Neural-network predictions for materials that may not exist (not simulated directly)

When K4Ba3Na2Bi3Sb in P2/m is calculated with ML-r²SCAN+rVV10, the me* is 0.156 m_0.

We ran ML-r2SCAN on CaSrBiSbO6 in F-43m and found that its me* is 0.46 m_0.

We ran ML-r2SCAN on EuLu2Al6Fe3O18 in P2 and found that its me* is 25.6 m_0.

We ran ML-r²SCAN+rVV10 on K3VSe4 in I-43m and found that its me* is 1.49 m_0.

We ran ML-r2SCAN on MgB2C2 in P-31m and found that its me* is 0.50 m_0.

We ran ML-r²SCAN+rVV10, without spin-orbit coupling, over all directions on barium monoaluminate in Pnma and found that its me* is 0.59 m_0.

When Cu4Ti3O8 in R-3m is calculated with ML-r²SCAN+U, the me* is 1.91 m_0.

We ran ML-r2SCAN on SrPdS2 in Cmcm and found that its me* is 0.46 m_0.

When NaBr in P63mc is calculated with ML-r²SCAN, without spin-orbit coupling, over all directions, the me* is 0.37 m_0.

We ran ML-r²SCAN+rVV10 on AlCrSe3 in Cmc21 and found that its me* is 1.77 m_0.

We ran ML-r²SCAN, without spin-orbit coupling, over all directions on KGdI4 in P-1 and found that its me* is 17.9 m_0.

When C16H18FCs in C2 is calculated with ML-r²SCAN+rVV10, the me* is 4.4 m_0.

We ran ML-r2SCAN on HgCu3Pt4O12 in Im-3 and found that its me* is 1.97 m_0.

We ran ML-r²SCAN+rVV10 on GeP2N4 in Pna21 and found that its me* is 1.14 m_0.

We ran ML-r²SCAN, without spin-orbit coupling, over all directions on hermannroseite (CaCu(PO4)(OH)) and found that its me* is 9.2 m_0.

When CuRhF5 in C2/c is calculated with ML-r²SCAN+U+rVV10, the me* is 7.4 m_0.

We ran ML-r²SCAN+rVV10 on C6H6ClBrO2S in Cc and found that its me* is 5.4 m_0.

We ran ML-HSE06 with spin–orbit coupling on LaTmTe3 in P2/m and found that its me* is 0.43 m_0.

We ran ML-r²SCAN+U on InVTi2O8 in P-3m1 and found that its me* is 2.70 m_0.

When zinc thiogallate in P-1 is calculated with ML-r2SCAN, the me* is 0.269 m_0.

We ran ML-r²SCAN+rVV10 on Ge2CaSnSe4 in P2/m and found that its me* is 0.177 m_0.

When Cu3CoRh2O6 in P-3m1 is calculated with ML-r²SCAN+U, the me* is 1.02 m_0.

When VMoS4 in P-6m2 is calculated with ML-r²SCAN+rVV10, the me* is 1.66 m_0.

We ran ML-r²SCAN+rVV10 on Tl3TcAgSn2Br12 in P-1 and found that its me* is 4.1 m_0.